ML estimates for materials that may not exist (not calculations).

According to ML-r²SCAN, trigonal Sc2TlGaPo2O12 [P-31c] has an electron mass (along c) of 0.41 m_e. According to ML-r2SCAN+rVV10, rhombohedral Ba3V2S8 [R-3m] has an electron mass (along c) of 2.81 m_e. At the ML-r2SCAN+rVV10 level, orthorhombic N12H8Br2O [Ccc2] shows an electron mass (along c) of 5.0 m_e. At the ML-r2SCAN+U+rVV10 level, tetragonal Fr2CaCl5 [P4/mmm] shows an electron mass (along c) of 5.4 m_e. At the ML-r²SCAN level, monoclinic Ba2NaY2AgS6 [P2_1/c] shows an electron mass (along c) of 0.86 m_e. According to ML-r2SCAN+rVV10, monoclinic TlGdTe2 [P2] has an electron mass (along c) of 2.49 m_e. At the ML-r2SCAN+rVV10 level, tetragonal GdOI [P4/nmm] shows an electron mass (along c) of 13.3 m_e. According to ML-r2SCAN+rVV10, CaHgTe2 [I-42d] has an electron mass (along c) of 0.250 m_e. At the ML-r²SCAN level, triclinic CaAg2SeS [P-1] shows an electron mass (along c) of 0.224 m_e. According to ML-r2SCAN+rVV10, PbEu2I6 [P63/m] has an electron mass (along c) of 0.68 m_e. According to ML-r2SCAN+rVV10, monoclinic Ag2ScInSe4 [Cm] has an electron mass (along c) of 0.205 m_e. According to ML-r²SCAN, monoclinic CaGa2PbO6 [P2_1] has an electron mass (along c) of 0.34 m_e. According to ML-r²SCAN, monoclinic Mn2Ag2Bi2Se3S3 [C2/c] has an electron mass (along c) of 0.71 m_e. According to ML-r²SCAN, rhombohedral CaPbO3 [R3] has an electron mass (along c) of 0.46 m_e. According to ML-r2SCAN+rVV10, orthorhombic Cs4Rb2Na2ZnCdAs4 [P222_1] has an electron mass (along c) of 0.248 m_e. At the ML-r²SCAN level, Li3YV2O8 [P-3m1] shows an electron mass (along c) of 4.9 m_e.